# Machine-learning estimates for known or invented materials

ML-HSE06+SOC gives ZnSe1−xTex (x = 0.3125)/CdxMg1−xS (x = 0.3125) on a (001) Cd0.3125Mg0.6875S substrate (remark: this method failed a lab check) an electron barrier from the first layer into the second of -0.06 eV. ML-r2SCAN meta-GGA gives amorphous Sn65La18Mg10In7 oxide (remark: a learned potential made the glass) a static dielectric constant of 16.0. ML-r2SCAN meta-GGA predicts that LuTaO4 (P21/c) has a predicted band gap of 3.86 eV. ML-r²SCAN+rVV10 gives amorphous Fe68Co32 oxynitride with 20% N (remark: a learned potential made the glass) a formation energy of -1.41 eV/atom. ML-r²SCAN with HSE06 band edges predicts that antisite Po on the K sublattice in K2Mg2PoO6 (C2/m, no. 12) (at the chemical potential limit most favorable to the defect) (remark: further charges may be stable) has a formation energy with Fermi level in mid gap of 1.62 eV. ML-r²SCAN+rVV10 with HSE06 band edges gives GaGeTe(0001) [R-3m] covered by InN(0001)A [P63mc], lattice match 2 a valence offset (film less substrate) of -1.43 eV. ML-r2SCAN meta-GGA gives crystalline MoGa deposited on amorphous ZrO2 (remark: a learned potential made the glass; this method failed a lab check) an effective work function of 4.04 eV. ML-r2SCAN meta-GGA gives the aluminum–copper anti-site defect pair in Ni2CuAl (Fm-3m, no. 225) (charge: 0) an energy to exchange two nearby atoms of 0.33 eV. ML-HSE06, on the structure from r²SCAN predicts that HNaO2 (P63/mmc, no. 194) has an electronic permittivity in HSE06 of 2.09. ML-r²SCAN+U predicts that V3Fe3PO13 (Imm2, no. 44) has a shear modulus of 54 GPa. ML-r2SCAN meta-GGA predicts that K2ZrSnI6O20 (R-3, no. 148) has an electronic permittivity of 3.69. ML-r²SCAN and r²SCAN+rVV10 predicts that TaOF3 (Cmcm, no. 63) has a static dielectric constant of 27.4. an ML model of a learned potential gives melt-quenched amorphous La2O3–SiO2–Al2O3 (35.3 mol% La2O3, 49.6 mol% SiO2, 15 mol% Al2O3) a density of 4.56 g/cm³. ML-r²SCAN+U and HSE06 gives FeIrF6 (P-1) a static dielectric constant of 5.79. ML-r2SCAN meta-GGA predicts that the (010) surface of NiAl31O48 (P1) has a surface energy of 1.91 J/m2. ML-r2SCAN meta-GGA predicts that a neutral O vacancy in CoTaO4 (C2/m, no. 12) (O-rich) has a formation energy of 3.95 eV.